Machine-learning estimates, not calculations

film of cubic Ba2MgWO6 (100) on cubic CaS (100) by estimated r2SCAN+rVV10 → work of separation 1.55 J/m^2
P4/mmm FeNi(100) on P42/mnm IrO2(100) by estimated r2SCAN+rVV10 → work of separation 3.96 J/m^2
Cmcm CaAg(010) on Pnma NiSi(111) by estimated r2SCAN+rVV10 → work of separation 2.19 J/m^2
film of cubic TiIr3 (110) on orthorhombic Nb2C (011) by estimated r2SCAN+rVV10 → work of separation 4.18 J/m^2
Pm-3m VIr3(110) on Fd-3m LiGa(110) by estimated r2SCAN+rVV10 → work of separation 3.81 J/m^2
film of tetragonal Pd4Se (001) on cubic NbIr3 (110) by estimated r2SCAN+rVV10 → work of separation 4.85 J/m^2
film of hexagonal Er (0001) on cubic YSe (100) by estimated r2SCAN+rVV10 → work of separation 1.54 J/m^2
film of monoclinic MoTe2 (001) on orthorhombic Ni2Ge (101) by estimated r2SCAN+rVV10 → work of separation 1.07 J/m^2
film of cubic Cu (111) on tetragonal Ti5Si4 (101) by estimated r2SCAN+rVV10 → work of separation 3.15 J/m^2
film of tetragonal Zr9S2 (001) on tetragonal NbP (001) by estimated r2SCAN+rVV10 → work of separation 4.17 J/m^2
film of hexagonal Os (10-11) on cubic Sr3SnO (110) by estimated r2SCAN+rVV10 → work of separation 1.81 J/m^2
film of trigonal Ti3O (10-10) on cubic ErMg (110) by estimated r2SCAN+rVV10 → work of separation 2.65 J/m^2